Estimated by a model fitted to DFT

Q: What does ML-predicted r²SCAN give for interstitial Mo (Mo_i) diffusion in rutile titanium dioxide (+3 charge state)?
A: The migration barrier is 1.84 eV.

Task: estimate the estimated r²SCAN result for interstitial Pt (Pt_i) diffusion in indium phosphide (InP) (+1 charge state).
Answer: migration barrier 0.68 eV

Task: estimate the ML-predicted r²SCAN result for diffusion of Ge-site O via Ge vacancies in germanium (Ge) (+1 charge state).
Answer: migration barrier 1.39 eV

Q: What does estimated HSE give for interstitial Ga (Ga_i) diffusion in diamond-cubic carbon (+3 charge state)?
A: The migration barrier is 2.38 eV.

Task: estimate the estimated HSE result for diffusion of O-site As via O vacancies in rhombohedral lithium tantalate (+1 charge state).
Answer: migration barrier 2.4 eV

Q: What does surrogate r²SCAN give for interstitial Al (Al_i) diffusion in zinc telluride (ZnTe) (+3 charge state)?
A: The migration barrier is 1.07 eV.

Task: estimate the estimated HSE result for interstitial Br (Br_i) diffusion in bulk 2H-tungsten disulfide (+1 charge state).
Answer: migration barrier 0.68 eV

Task: estimate the ML-predicted r²SCAN result for Mo migration by the vacancy mechanism in Ga2O3 (C2/m) (β-phase, on Ga's site, paired with a vacancy of Ga, charge -3).
Answer: migration barrier 2.41 eV

Task: estimate the ML-HSE result for diffusion of Ga-site W via Ga vacancies in gallium phosphide (GaP) (neutral).
Answer: migration barrier 2.42 eV

Q: What does ML-r²SCAN give for interstitial W (W_i) diffusion in orthorhombic yttrium fluoride (+3 charge state)?
A: The migration barrier is 2.17 eV.

Task: estimate the ML-estimated r²SCAN result for diffusion of O-site N via O vacancies in tetragonal zirconia (-1 charge state).
Answer: migration barrier 2.32 eV

Task: estimate the surrogate r²SCAN result for interstitial Ni (Ni_i) diffusion in ordered zinc-blende In0.5Ga0.5As (+2 charge state).
Answer: migration barrier 0.59 eV

Q: What does ML-predicted r²SCAN give for diffusion of Si-site vanadium via Si vacancies in silicon (Si) (+1 charge state)?
A: The migration barrier is 1.63 eV.

Task: estimate the ML-predicted r²SCAN result for diffusion of Ga-site Li via Ga vacancies in gallium nitride (GaN) (-5 charge state).
Answer: migration barrier 1.92 eV

Q: What does ML-r²SCAN give for Cu migration by the vacancy mechanism in SiC (P63mc) (4H, on Si's site, paired with a vacancy of Si, charge +1)?
A: The migration barrier is 3.97 eV.

Q: What does ML-HSE give for Pt migration by the interstitial mechanism in Al2O3 (R-3c) (corundum, charge +1)?
A: The migration barrier is 1.87 eV.

Task: estimate the estimated HSE result for diffusion of Y-site Cd via Y vacancies in bixbyite yttrium oxide (-4 charge state).
Answer: migration barrier 2.44 eV

Task: estimate the ML-r²SCAN result for Co migration by the interstitial mechanism in ZnS (F-43m) (zinc-blende, charge 0).
Answer: migration barrier 0.4 eV

Q: What does ML-predicted r²SCAN give for interstitial Mo (Mo_i) diffusion in rutile germanium dioxide (+1 charge state)?
A: The migration barrier is 1.14 eV.

Q: What does estimated r²SCAN give for diffusion of Ga-site Sr via Ga vacancies in gallium antimonide (GaSb) (-4 charge state)?
A: The migration barrier is 2.23 eV.

Task: estimate the surrogate r²SCAN result for interstitial Ru (Ru_i) diffusion in cadmium telluride (CdTe) (+4 charge state).
Answer: migration barrier 1.29 eV

Task: estimate the surrogate r²SCAN result for diffusion of Al-site Be via Al vacancies in aluminum (Al).
Answer: migration barrier 0.92 eV

Task: estimate the ML-estimated r²SCAN result for interstitial As (As_i) diffusion in monoclinic hafnium oxide (+5 charge state).
Answer: migration barrier 2.86 eV

Q: What does surrogate r²SCAN give for interstitial Fe (Fe_i) diffusion in bixbyite scandium oxide (+2 charge state)?
A: The migration barrier is 1.31 eV.

Q: What does estimated r²SCAN give for diffusion of O-site C via O vacancies in α-quartz silica (+2 charge state)?
A: The migration barrier is 3.68 eV.

Task: estimate the ML-estimated r²SCAN result for interstitial Pt (Pt_i) diffusion in rutile tin dioxide (+1 charge state).
Answer: migration barrier 0.67 eV

Task: estimate the estimated r²SCAN result for interstitial Hf (Hf_i) diffusion in cuprite cuprous oxide (+2 charge state).
Answer: migration barrier 0.97 eV

Task: estimate the estimated r²SCAN result for interstitial Pd (Pd_i) diffusion in garnet YAG (+2 charge state).
Answer: migration barrier 0.96 eV

Q: What does ML-HSE give for interstitial Al (Al_i) diffusion in orthorhombic disilicon dinitride oxide (neutral)?
A: The migration barrier is 0.9 eV.

Task: estimate the ML-r²SCAN result for C migration by the interstitial mechanism in ZnO (P63mc) (wurtzite, charge 0).
Answer: migration barrier 1.47 eV

Q: What does ML-r²SCAN give for C migration by the vacancy mechanism in Ta (Im-3m) (bcc, on Ta's site, paired with a vacancy of Ta)?
A: The migration barrier is 1.45 eV.

Q: What does ML-HSE give for diffusion of Ga-site W via Ga vacancies in gallium arsenide (GaAs) (neutral)?
A: The migration barrier is 2.25 eV.